# Approximate values from a learned model for known or invented materials

When the (103) Li₃Mg₂NbFe₂Sn₃ surface in Immm is calculated with ML-RPBE, the ΔE_ads(OH) at the RPBE level is -1.45 eV.
When CeNi4Si in Cmmm is calculated with ML-DFT-r2SCAN, the free-carrier plasma frequency is 3.28 eV.
When the a-SiO₂/tin oxide/a-HfO₂ heterostructure with an interlayer cation sheet density of 10.9×10¹⁴ cm⁻² is calculated with ML-DFT-r2SCAN (remark: a learned potential made the glass; this method failed a lab check; the HfO2 is largely crystalline), the ΔVt is -0.016 V.
When BaSr₂Mn₃Te₃O₁₈ in P1̄ (300 K) is calculated with ML-r2SCAN+U, the isotopically pure κ_ph is 5.7 W/mK.
When Ti₁₂PdAl₃ in P4/mmm is calculated with ML-DFT-r2SCAN, the predicted energy band gap is 0.00 eV.
We ran ML-DFT-r2SCAN on crystalline Mo3Mg on amorphous ZrO2 (remark: a learned potential made the glass; this method failed a lab check) and found that its effective work function is 3.75 eV.
When an isolated Ru impurity in bcc wolfram is calculated with ML-DFT-r2SCAN, the enthalpy of solution from the pure element is 0.86 eV.
When K6CaBr2I6 in Fm-3m is calculated with ML-DFT-r2SCAN, the formation enthalpy is -1.81 eV atom⁻¹.
When W vacancy migration in Ga₃W(NO₂)₄(NO₃)₁₆ in Cm (ion charge: 1, path: the easiest) is calculated with ML-r2SCAN on a learned potential's paths, the migration energy ΔE_m is 2.50 eV.
We ran ML-DFT-HSE06 on the (01-15) surface of PtO2 in R-3m (from the bulk band edges) and found that its VBM depth below vacuum is 8.15 eV.
When BiAu₃O₆ in C2/m is calculated with ML-DFT-r2SCAN, the shear modulus of elasticity is 30.8 GPa.
When GaSb(110) [F4̄3m]/SnSe(100) [Pnma], coincidence cell 2 is calculated with ML-r2SCAN+rVV10 (remark: this method failed a lab check), the W_sep is 0.29 J/m2.
We ran ML-r2SCAN+rVV10 on Fm-3m Pb(110) on Fm-3m CdO(100) (remark: this method failed a lab check) and found that its W_sep is 0.85 J/m2.
When the (101) KRbTl₃Br surface in P4mm is calculated with ML-r2SCAN+rVV10, the vacuum work function is 2.68 eV.
When monolayer PtS2 on Co(10-10) is calculated with ML-r2SCAN+rVV10 with HSE06 band edges (remark: this method failed a lab check), the Schottky barrier to the conduction band is 1.31 eV.
We ran ML-DFT-r2SCAN on the (001) Cs₂InAu surface in Amm2 and found that its surface energy is 0.10 J/m2.
When LiInSb₃P in P2₁/m is calculated with ML-DFT-r2SCAN, the lattice contribution to the thermal conductivity at room temperature (directional average, single isotope per element, r2SCAN + BTE) is 1.56 W/mK.
When Ru8Co11Al4 in P-42m is calculated with ML-DFT-r2SCAN, the formation enthalpy is -0.11 eV atom⁻¹.
We ran ML-DFT-r2SCAN on Y2Pd4Au3 in C2/m and found that its ρ(300 K) is 12.0 μΩ cm.
We ran ML-r2SCAN with HSE06 band edges on NbN on a Si(110) substrate (remark: this method failed a lab check) and found that its Schottky barrier to the conduction band is 0.48 eV.
We ran ML-r2SCAN+rVV10 on amorphous Ga60Zn22Ge18 oxide (remark: a learned potential made the glass) and found that its Young's modulus is 98 GPa.
We ran ML-r2SCAN+rVV10 with HSE06 band edges on Fd-3m NdMg2(100) on F-43m AlSb(110) (remark: this method failed a lab check; 4f levels left out) and found that its Schottky barrier to the conduction band is 0.85 eV.
We ran ML-r2SCAN+D3 on amorphous Ge–As–Sb–Se (7 at.% Ge, 20 at.% As, 3 at.% Sb and 70 at.% Se) (remark: a learned potential made the glass) and found that its predicted band gap E_g excluding band-tail states is 1.66 eV.
We ran ML-DFT-r2SCAN on amorphous Ga-Mg-O-N (cation ratio Ga:Mg = 90:10, N/(N+O) = 0.12) (remark: a learned potential made the glass) and found that its predicted band gap (tail states included) is 2.69 eV.
We ran ML-DFT-r2SCAN on a pair of P_C and C_P antisite defects in CP in P6̄m2 (charge: 0) and found that its ΔE for site exchange of a nearby atom pair is 3.60 eV.
We ran ML-PBE0 on zircon thorium orthogermanate and found that its formation enthalpy is -2.88 eV atom⁻¹.
We ran ML-DFT-r2SCAN on a Mo₃Ru electrode on a-Al₂O₃ (remark: a learned potential made the glass) and found that its unrelaxed work of separation is 2.28 J/m2.
We ran ML-DFT-r2SCAN on ZnAl₂SnN₄ in I4̄2m (temperature: 300) and found that its lattice contribution to the thermal conductivity at room temperature (directional average, single isotope per element, r2SCAN + BTE) is 69 W/mK.
When the AlAs/Al₀.₃₇₅In₀.₆₂₅P heterojunction grown on GaAs(110) is calculated with ML-HSE06+SOC (remark: this method failed a lab check), the conduction-band edge of In₀.₆₂₅Al₀.₃₇₅P above that of AlAs is 0.06 eV.
We ran ML-DFT-r2SCAN on Nb₂Si₂O₈(SO₄) in Cc and found that its effective mass of electrons is 7.4 m_e.
When the (113) YZrCo₂Os₂ surface in Cmc2₁ is calculated with ML-DFT-r2SCAN, the surface energy is 2.26 J/m2.
We ran ML-DFT-HSE06 on amorphous lanthanum gallium oxide (La₀.₅₄Ga₀.₄₆O₁.₅) (remark: a learned potential made the glass) and found that its predicted band gap (tail states included) is 4.71 eV.